Note: every value here is a machine-learned estimate of the named method's result; none was calculated or measured. Some random noise has been added.

Estimated r2SCAN relaxed film-substrate work of separation for the interface between Cu(111) and Co2Si-type Ni2Si(210) containing O at a dose of 9.7e14 cm^-2 (remark: not checked against measurements): 0.7 J/m².
According to estimated r2SCAN, the work of separation after relaxation for Au(001) in contact with FeB-type TiSi(110) across an interface containing S at an areal density of 10.8 nm^-2 (remark: not checked against measurements) equals 0.2 J/m².
The value we adopt for the estimated r2SCAN relaxed work of separation (cost per unit area of detaching the film, with the impurity on the more favourable face) of VN(110) (rock salt structure) coated with Ni(111), with H at 10.1 atoms per nm² at the boundary (remark: not checked against measurements) is about 1.91 J/m2.
According to estimated r2SCAN+rVV10, the relaxed separation work for Ti-ended Ti5Si3(0001) (Mn5Si3 structure) coated with Ag(111), with Si at a coverage of 0.14 ML at the boundary (remark: this method has passed no lab check, and failed one on pairs that react) equals 2.18 J/m².
If you need the relaxed separation work (lower of the values for leaving the impurity on the film or on the substrate) for an interface holding C at 0.83 monolayer coverage between Cr(110) and α-MoB-type WB(112) (remark: not checked against measurements), estimated r2SCAN gives 2.0 J/m2.
Question: For an interface holding 12.6 atoms/nm² of Mn between Pd(001) and BaO-ended BaTiO3(001) (cubic perovskite structure) (remark: not checked against measurements), what is the relaxed adhesion energy (work per area to split the interface, minimized over which surface keeps the impurity) in estimated r2SCAN? Answer: about 1.4 J/m².
Question: For the In(101)/TiSi-ended Ti5Si3(0001) (Mn5Si3 structure) interface with 6.3 atoms/nm² of Zr (remark: this method has passed no lab check, and failed one on pairs that react), what is the relaxed work of separation (impurity left on the energetically preferred surface) in estimated r2SCAN+rVV10? Answer: about 2.7 J/m2.
Estimated r2SCAN+rVV10 relaxed work of separation for an overlayer of Pt(111) on SiO2(101) (α-cristobalite structure) with S at a coverage of 0.75 ML at the buried interface (remark: this method failed a lab check: a work of adhesion's change between two substrates): 0.5 J/m².
The value we adopt for the estimated r2SCAN relaxed film-substrate work of separation of YOF(0001) (rhombohedral oxyfluoride structure) coated with CuAu(101), with 0.89 ML of H at the boundary (remark: not checked against measurements) is about 0.1 J/m².
As for the Au(111)/rutile-type RuO2(100) junction incorporating O at 0.62 monolayer coverage (remark: this method has passed no lab check, and failed one on pairs that react), the relaxed interfacial work of separation with estimated r2SCAN+rVV10 comes out at 1.4 J/m².
Within estimated r2SCAN, the work of adhesion (energy per area to part the interface into relaxed surfaces, leaving the impurity where the energy is lower) for Sn(100) bonded to ZnWO4(010) (wolframite structure) with S impurities at 3.3e14 cm⁻² in between (remark: not checked against measurements) comes to 0.3 J/m2.
Next is the Mo(110)/ZrC(110) (rock salt structure) stack with F at a coverage of 0.89 ML between the layers (remark: not checked against measurements), where estimated r2SCAN puts the separation energy per unit area (after relaxation, impurity kept on the side that minimizes the energy) at about 2.1 J/m².
Applied to Be(0001) on MgF2(101) (rutile structure) with 9.8 atoms/nm² of B where the two meet (remark: not checked against measurements), estimated r2SCAN gives the work of separation (relaxed, with the impurity staying on whichever surface gives the lower energy) as about 0.2 J/m2.
Density functional theory with estimated r2SCAN puts the work of separation (relaxed, with the impurity staying on whichever surface gives the lower energy) for Hf(0001) bonded to Hf-ended HfB2(0001) (aluminium diboride structure) with C at a dose of 3.4e14 cm^-2 in between (remark: not checked against measurements) at 4.9 J/m².
